Estimated by a model fitted to DFT

When the Mg_{Y}-S_{O} complex in C-type Y2O3 is calculated with ML-estimated HSE06, the complex binding energy for EF = Ev + Eg/2 (> 0 is attractive) is 0.77 eV.
When Pt hopping between interstitial positions in tetragonal ZrO2 in P4_2/nmc (charge state +2) is calculated with ML-estimated r2SCAN, the migration barrier is 2.43 eV.
When C migration by the interstitial mechanism in Ga2O3 in C2/m (β-phase, charge -2) is calculated with ML-HSE06, the migration barrier is 1.58 eV.
When the Ta_{Si}-V_{Si} complex in sinoite (Si2N2O) is calculated with ML-predicted HSE06, the complex binding energy for neutral defects (> 0 is attractive) is 4.25 eV.
When the Ge_{Ga}-Ga_{i} complex in wurtzite GaN in P6_3mc is calculated with ML-HSE06, the complex binding energy for neutral defects (> 0 is attractive) is 0.37 eV.
We ran ML-estimated r2SCAN on Ru hopping between interstitial positions in bulk 2H-MoS2 in P6_3/mmc (charge state +4) and found that its migration barrier is 1.43 eV.
When Ag on Be's site next to interstitial H in wurtzite BeO in P63mc is calculated with ML-predicted HSE06, the complex binding energy for p-type limit, EF = Ev (> 0 is attractive) is -0.2 eV.
We ran ML-predicted HSE06 on the Be_{Hf}-Li_{Hf} complex in m-HfO2 (remark: shallow levels aren't counted) and found that its acceptor level (0/-1) above Ev is 1.04 eV.
We ran ML-HSE06 on P on Si's site next to Re on Si's site in α-quartz SiO2 in P3221 and found that its complex binding energy for neutral defects (> 0 is attractive) is 2.03 eV.
When C on O's site next to interstitial Na in rutile SnO2 in P42/mnm is calculated with surrogate HSE06 (remark: shallow levels aren't counted), the transition level (+3/0) above Ev is 2.19 eV.
When the Mn_{i}-Si_{i} complex in c-Si is calculated with surrogate HSE06, the complex binding energy for (Mn_{i}-Si_{i})[-1] formed from Mn_{i}[0] + Si_{i}[-1] (> 0 is attractive) is 2.33 eV.
When Ga on C's site next to a vacancy of Si in 4H-SiC in P63mc is calculated with ML-estimated HSE06, the complex binding energy for (Ga_{C}-V_{Si})[0] formed from Ga_{C}[0] + V_{Si}[0] (> 0 is attractive) is 3.53 eV.
When the Au_{C}-C_{i} complex in diamond (C) is calculated with estimated HSE06 (remark: shallow levels aren't counted), the double donor level (+2/+1) above Ev is 0.16 eV.
We ran estimated HSE06 on As on Te's site next to interstitial vanadium (V, which isn't a vacancy) in zinc-blende CdTe in F-43m (remark: shallow levels aren't counted) and found that its donor level (+1/0) above Ev is 0.77 eV.
When the Cd_{Ti}-La_{Sr} complex in antiferrodistortive SrTiO3 is calculated with ML-predicted HSE06 (remark: shallow levels aren't counted), the transition level (+1/-1) below Ec is 2.62 eV.
When La on In's site next to S on As's site in CuAu-I ordered InGaAs2 in P-4m2 (an ordered alloy) is calculated with estimated HSE06, the complex binding energy for (La_{In}-S_{As})[+1] formed from La_{In}[0] + S_{As}[+1] (> 0 is attractive) is 0.24 eV.
We ran ML-predicted HSE06 on the S_{N}-O_{i} complex in wurtzite AlN and found that its complex binding energy for (S_{N}-O_{i})[+1] formed from S_{N}[+1] + O_{i}[0] (> 0 is attractive) is 0.18 eV.
We ran ML-estimated HSE06 on the S_{As}-N_{i} complex in zinc-blende GaAs and found that its complex binding energy for (S_{As}-N_{i})[0] formed from S_{As}[+1] + N_{i}[-1] (> 0 is attractive) is 0.88 eV.
When the Zn_{Ge}-Li_{i} complex in diamond-cubic Ge in Fd-3m is calculated with ML-estimated HSE06, the complex binding energy for p-type limit, EF = Ev (> 0 is attractive) is 0.71 eV.
We ran surrogate HSE06 on the Sc_{Zr}-Y_{Hf} complex in HfZrO4 in Pc (compositionally ordered alloy) and found that its complex binding energy for n-type limit, EF = Ec (> 0 is attractive) is -0.14 eV.
When the Zr_{Al}-Co_{i} complex in B3 AlAs is calculated with ML-predicted HSE06 (remark: shallow levels aren't counted), the donor level (+1/0) above Ev is 1.49 eV.
When the In_{Si}-Ti_{Si} complex in beta-Si3N4 is calculated with estimated HSE06 (remark: shallow levels aren't counted), the double acceptor level (-1/-2) above Ev is 4.24 eV.
When Be on In's site next to Cu on In's site in bixbyite In2O3 in Ia-3 is calculated with ML-HSE06 (remark: shallow levels aren't counted), the double donor level (+2/+1) above Ev is 0.12 eV.
When the Nb_{Mg}-F_{i} complex in rock-salt MgO is calculated with ML-predicted HSE06, the complex binding energy for p-type limit, EF = Ev (> 0 is attractive) is -0.3 eV.
We ran ML-predicted r2SCAN on Ca migration by the interstitial mechanism in GeO2 in P42/mnm (rutile, charge +2) and found that its migration barrier is 0.41 eV.
When Hf on La's site next to interstitial Co in hexagonal La2O3 in P-3m1 is calculated with estimated HSE06 (remark: shallow levels aren't counted), the donor level (+1/0) above Ev is 4.51 eV.
We ran estimated HSE06 on the C_{O}-K_{i} complex in zircon (ZrSiO4) and found that its complex binding energy for neutral defects (> 0 is attractive) is 3.66 eV.
When B on N's site next to Zn on B's site in BN in F-43m is calculated with ML-predicted HSE06 (remark: shallow levels aren't counted), the triple donor level (+3/+2) above Ev is 0.27 eV.
When the Li_{Sn}-V_{O} complex in alpha-SnO is calculated with estimated HSE06, the complex binding energy for (Li_{Sn}-V_{O})[+1] formed from Li_{Sn}[-1] + V_{O}[+2] (> 0 is attractive) is 0.63 eV.
When the Li_{In}-Lu_{In} complex in ZB InP is calculated with estimated HSE06, the complex binding energy for (Li_{In}-Lu_{In})[0] formed from Li_{In}[0] + Lu_{In}[0] (> 0 is attractive) is 0.16 eV.
We ran surrogate HSE06 on the Li_{Zn}-Y_{Zn} complex in InGaZnO4 in P2/m (compositionally ordered alloy) and found that its complex binding energy for (Li_{Zn}-Y_{Zn})[0] formed from Li_{Zn}[-1] + Y_{Zn}[+1] (> 0 is attractive) is 0.52 eV.
When the Cd_{Ce}-Si_{O} complex in ceria (CeO2) is calculated with estimated HSE06, the complex binding energy for neutral defects (> 0 is attractive) is 4.93 eV.